# A fitted model's guesses (not calculations)

Cs4InHf3SbO12 (P3m1, No. 156)
functional: ML-DFT-PBEsol
ΔE_f: -2.42 eV atom⁻¹

Zr3Al2V6Zn10Bi3 (P-4, No. 81)
functional: ML-DFT-r2SCAN
ΔE_f: -0.18 eV atom⁻¹

Dy3Ti8Cu4O3 (I4/mmm, No. 139)
functional: ML-DFT-r2SCAN
ΔE_f: -1.14 eV atom⁻¹

Zn3MnO4 (P3m1, No. 156)
functional: ML-r²SCAN+U
ΔE_f: -1.76 eV atom⁻¹